Machine-learning estimates, not calculations

- α-quartz SiO2, complex of interstitial Fe and a Li_i interstitial: estimated HSE06 binding energy (positive if they attract) (between neutral defects) 1.2 eV
- monoclinic HfO2, Ag on Hf's site next to F on O's site: ML-estimated HSE06 neutral complex dissociation energy 5.47 eV
- 4H-SiC, interstitial F as a nearest neighbour of one K atom in an interstitial position: estimated HSE06 neutral-state association energy 4.02 eV
- HfZrO4 in Pc, nearest-neighbor pair of Ge replacing a Hf atom and a Ca atom occupying a Zr site, an ordered alloy: surrogate HSE06 fixed-charge binding energy for Ca_Zr(0) + Ge_Hf(0) → Ca_Zr–Ge_Hf(0) 0.82 eV
- wurtzite AlN, O occupying one N site adjacent to O at a site normally held by N: surrogate HSE06 energy released by the reaction O_N(-1) + O_N(+1) → O_N–O_N(0) 1.17 eV
- zinc-blende GaSb, Re_Ga-Te_Sb pair: estimated HSE06 pair binding energy for a Fermi level at the valence band's top -0.12 eV
- α-Al2O3, gallium substituting for aluminum next to lanthanum on the aluminum site: surrogate HSE06 binding energy evaluated at mid-gap 0.1 eV
- wurtzite BeO in P63mc, tungsten atom occupying a beryllium site next to an extra, interstitial potassium atom: ML-HSE06 binding energy for E_F pinned at mid-gap -0.53 eV
- bixbyite In2O3, Ca on In's site next to interstitial Fe: ML-HSE06 E_B (neutral) 2.68 eV
- cubic Sc2O3 in Ia-3, Y at a site normally held by Sc paired with interstitial Cu at nearest-neighbour distance: ML-estimated HSE06 complex binding energy for total charge +2 0.09 eV
- monoclinic Ga2O3, beryllium atom at an interstitial site next to an extra, interstitial manganese atom: surrogate HSE06 binding energy (attraction positive) for Be_i(+2) + Mn_i(+3) → Be_i–Mn_i(+5) -1.43 eV
- rutile GeO2, nearest-neighbour configuration of a single F atom replacing O and Y on the Ge sublattice: surrogate HSE06 binding energy (attraction positive) for F_O(+1) + Y_Ge(-1) → F_O–Y_Ge(0) 0.92 eV